Compound; Space group; Case; Theory; Remark; (+/0) defect level above the top of the valence band [eV]
Cd2HgTe2Se; Cmc21; chromium dopant on a cadmium site; ML-HSE06 hybrid DFT; further charges may be stable; 0.2